# Output of a DFT surrogate for materials that may not exist (not simulated directly)

We ran ML-r2SCAN+U and HSE06 on FeMgF<sub>6</sub> [P-1, triclinic] and found that its band strength A of the most intense IR absorption is 659 km/mol.
We ran ML-r2SCAN+U and HSE06 on CoCaSrF<sub>6</sub> [P-31c, trigonal] and found that its band strength A of the most intense IR absorption is 822 km/mol.
We ran ML-r2SCAN+rVV10 and r2SCAN on SmKSe<sub>2</sub> [Cc, monoclinic] and found that its band strength A of the most intense IR absorption is 321 km/mol.
We ran ML-r2SCAN+U and HSE06 on V<sub>4</sub>Ti<sub>3</sub>Lu<sub>2</sub>O<sub>17</sub> [Cm, monoclinic] and found that its band strength A of the most intense IR absorption is 4796 km/mol.
We ran ML-r2SCAN and HSE06 on Ta<sub>3</sub>Ti<sub>2</sub>HfLaN<sub>10</sub> [Amm2, orthorhombic] and found that its band strength A of the most intense IR absorption is 8962 km/mol.
When GaFeSc<sub>2</sub>O<sub>6</sub> [P2<sub>1</sub>/c, monoclinic] is calculated with ML-r2SCAN+U and HSE06, the band strength A of the most intense IR absorption is 1366 km/mol.
We ran ML-r2SCAN+rVV10 and r2SCAN on BeHg<sub>3</sub>Se<sub>4</sub> [I-42m, tetragonal] and found that its band strength A of the most intense IR absorption is 904 km/mol.
When pyrochlore AlF<sub>3</sub> is calculated with ML-r2SCAN meta-GGA, the band strength A of the most intense IR absorption is 735 km/mol.
When K2Ba3F8 [P-3m1] is calculated with ML-PBEsol+U, the band strength A of the most intense IR absorption is 931 km/mol.
We ran ML-r2SCAN meta-GGA on Mo<sub>3</sub>Gd<sub>2</sub>O<sub>12</sub> [Pbcn, orthorhombic] and found that its band strength A of the most intense IR absorption is 4096 km/mol.
When GaSc<sub>2</sub>Rb<sub>2</sub>O<sub>5</sub> [I4<sub>1</sub>md, tetragonal] is calculated with ML-r2SCAN meta-GGA, the band strength A of the most intense IR absorption is 2016 km/mol.
When Cr<sub>2</sub>F<sub>7</sub> [C2/c, monoclinic] is calculated with ML-r2SCAN+U and HSE06, the band strength A of the most intense IR absorption is 880 km/mol.
When InSc<sub>6</sub>Se<sub>3</sub>N<sub>5</sub> [C2/m, monoclinic] is calculated with ML-r2SCAN meta-GGA, the band strength A of the most intense IR absorption is 4900 km/mol.
We ran ML-r2SCAN+U and HSE06 on BaNaNiF6 [C2] and found that its band strength A of the most intense IR absorption is 389 km/mol.
When CrInSnO<sub>4</sub> [P4<sub>1</sub>22, tetragonal] is calculated with ML-r2SCAN+U and HSE06, the band strength A of the most intense IR absorption is 1171 km/mol.
We ran ML-r2SCAN meta-GGA on Pt<sub>4</sub>ZrHf<sub>2</sub>Sb<sub>4</sub> [I-42m, tetragonal] and found that its band strength A of the most intense IR absorption is 363 km/mol.
When Ga<sub>2</sub>Zn<sub>2</sub>CaS<sub>3</sub>N<sub>2</sub>O<sub>4</sub> [P-1, triclinic] is calculated with ML-r2SCAN meta-GGA, the band strength A of the most intense IR absorption is 1340 km/mol.
We ran ML-r2SCAN+rVV10 and r2SCAN on Sr<sub>4</sub>Se<sub>3</sub>S [P2/c, monoclinic] and found that its band strength A of the most intense IR absorption is 390 km/mol.
When Co<sub>4</sub>O<sub>3</sub>F<sub>5</sub> [Cmcm, orthorhombic] is calculated with ML-r2SCAN+U and HSE06, the band strength A of the most intense IR absorption is 1762 km/mol.
When BaFe<sub>2</sub>Si<sub>2</sub>O<sub>8</sub> [P1, triclinic] is calculated with ML-r2SCAN+U and HSE06, the band strength A of the most intense IR absorption is 1568 km/mol.
When GaBTe<sub>2</sub> [P-6m2, hexagonal] is calculated with ML-r2SCAN+rVV10 and r2SCAN, the band strength A of the most intense IR absorption is 245 km/mol.
When Al<sub>2</sub>ZnS<sub>2</sub>Se<sub>2</sub> [P1, triclinic] is calculated with ML-r2SCAN+rVV10 and r2SCAN, the band strength A of the most intense IR absorption is 541 km/mol.
We ran ML-r2SCAN+rVV10 and r2SCAN on RhI<sub>3</sub> [C2/m, monoclinic] and found that its band strength A of the most intense IR absorption is 56 km/mol.
When ZrTiCa<sub>2</sub>O<sub>6</sub> [P2<sub>1</sub>/c, monoclinic] is calculated with ML-r2SCAN meta-GGA, the band strength A of the most intense IR absorption is 1951 km/mol.